ML estimates for known or invented materials (not first-principles results):

Formula  Method  Remark  Static dielectric constant
amorphous Al39Ca37Si24 oxynitride with 21% N  ML-r2SCAN  a learned potential made the glass  10.1
Pb₀.₆₂Te₀.₁₅Y₀.₁₄Al₀.₀₉O₁.₂₆₅ glass  ML-r2SCAN  a learned potential made the glass  17.7